ML estimates for known or invented materials (not simulated directly).

Compound & Symmetry & System & Functional & Result \\
\hline
Au1 K1 Ni3 & R-3m & - & ML-r2SCAN & Pugh's ductility index (B/G) 2.11 \\
Mn1 O6 Pt1 Sr1 & P312 & at 300 K & ML-r2SCAN & phonon frequency below which 90% of the heat is carried 168 cm-1 \\
C1 Mn6 Mo6 & Fd-3m & - & ML-r2SCAN & saturation magnetisation μ_0M_s 0.139 T \\
Cu4 Mn2 Rh1 & Cmmm & - & ML-r2SCAN & density of states at the Fermi level 0.359 per eV per atom \\
Hf4 Ni5 Sr2 & C2/m & - & ML-r2SCAN & imaginary part of the interband dielectric function at 2 eV 15.6 \\
Ag2 Sr1 Te4 Th1 & P2/m & - & ML-HSE06 & estimated direct band gap 1.31 eV \\
Cr1 O6 Sc3 & R-3 & - & ML-HSE06 & energy gain of the FM state over the most stable alternative spin configuration -2 meV per magnetic atom \\
Ca2 P2 Zn1 & Cmc21 & at 300 K & ML-r2SCAN & CV/V 1.73 MJ/(m³ K) \\
Sc4SnS7 & Pc & - & ML-r²SCAN+rVV10 shifted to the HSE06 gap & long-wavelength birefringence 0.096 \\
Al2 Ru3 Sb1 & P4/mmm & - & ML-r2SCAN & solar energy absorption of an opaque layer 48.1 % \\
weberite-type Ag2CoGaF7 & - & - & ML-r²SCAN+U & rate of change of the band gap with pressure -9 meV/GPa \\
Mg7 Ru4 Y3 & C2/m & - & ML-r2SCAN & electronic density of states N(EF) with SO coupling 0.472 per eV per atom \\